Please note that all values here are machine-learned estimates of the indicated method's results, not actual calculations or measurements. Some random noise has been added.

When the Pt interstitial next to an interstitial Ti atom in HfZrO4 is treated with ML-estimated HSE06, the binding energy (cost of moving the two defects far apart, all species neutral) is about 1.11 eV.
At the ML-estimated HSE06 level, the binding energy for Ge at a site normally held by Ga paired with the Mn_i defect at nearest-neighbour distance in InGaAs2 (remark: all defects neutral) is 0.31 eV.
The ML-estimated HSE06 functional places the pair binding energy for the 1NN complex of the F_P substitutional defect with Ga at a site normally held by In in zinc-blende InP (remark: all defects neutral) at about -0.14 eV.
Method: ML-estimated HSE06; property: association energy (energy released on pairing, with all species neutral); structure: the Pt adatom immediately neighbouring a single S adatom in monolayer MoS2; value: 2.44 eV.
Evaluating the defect-pair binding energy for a defect pair in GeO2 (P42/mnm) with the C_Ge substitutional defect next to interstitial F (remark: all defects neutral) with ML-estimated HSE06 gives 2.5 eV.
In the case of interstitial C and an empty O lattice site side by side in tetragonal SrTiO3, the defect binding energy (pair and separate parts all uncharged, positive means bound) from ML-estimated HSE06 is 3.9 eV.
The ML-estimated HSE06 pair binding strength (energy by which the neutral pair lies below its separate neutral constituents) for Cu on the W sublattice in the first coordination shell of an added Fe atom on top of the layer in monolayer WS2 is 4.7 eV.
ML-estimated HSE06 | SiC (P63mc) containing interstitial O and substitutional Fe on the Si site as nearest neighbours | pair stabilization energy (energy saved by combining two neutral defects into a neutral complex) | 1.76 eV
The predicted pairing energy (isolated neutral defects minus neutral pair, positive if bound) for the nearest-neighbour configuration of the H interstitial and an interstitial Ag atom in Sc2O3 (Ia-3), using ML-estimated HSE06, is 1.0 eV.
ML-estimated HSE06 neutral-state binding energy for a pair of adjacent defects in bulk 2H-WS2 comprising a single N atom replacing S and a single As atom replacing W: 0.6 eV.
For the defect-pair binding energy (all species neutral, positive for attraction) of one C atom in place of a host O atom adjacent to a single Cl interstitial in Si2N2O (Cmc21), ML-estimated HSE06 yields 3.2 eV.
The short answer is that the ML-estimated HSE06 pairing energy (isolated neutral defects minus neutral pair, positive if bound) for a single N interstitial and the Zn-on-Ga substitution in adjacent positions in the wurtzite GaN lattice is 1.09 eV.
